Estimates, from a fitted model

For each compound: ML-estimated band gap energy [electronvolts]; ML-estimated Debye temperature Θ_D [K]; ML-estimated thermal conductivity λ [W/(m K)]; ML-estimated mean atomic volume [Å³/atom]; ML-estimated modulus of rigidity [GPa]
Be₃LiSi₂N₅ | 5.37 1006 12 8.59 132
YNaRb₂I₆ | 3.70 119 0.50 43.5 6.2
GaAlS₃ | 3.40 334 2.1 21.5 24.5
In4NiS7 | 1.40 259 1.9 21.3 26.7
Mg0.2CdFe1.8Se4 | 0.66 201 2.3 23.9 15.5
BaTiV₂O₈ | 2.48 385 2.3 14.86 35.4
PbBi₂Te₃.₇₆B₀.₂₄ | 0.25 147 0.73 32.3 18.5
ErNaP₄O₁₂ | 7.55 447 2.0 12.84 32.7
SrNaB₃Se₆ | 2.69 179 1.2 24.5 10.1
K2Mn2Cl3F3 | 6.21 327 1.9 19.47 22.9
Cs4CdBi2Br12 | 2.56 129 0.24 37.5 8.2
Cs₂Ge₂S₄.₉₄Se₀.₀₆ | 3.00 156 0.78 31.0 7.6
Al0.38Ga0.62Sb | 1.11 279 14 28.6 32.3
Cu₃N₀.₉₉Br₀.₀₁ | 1.29 322 6.0 13.92 42.3
NiAl0.5Ga1.5S4 | 1.50 290 4.0 19.10 26.0
Fe₄SiP₂Se₁₀ | 1.08 220 2.6 21.9 20.2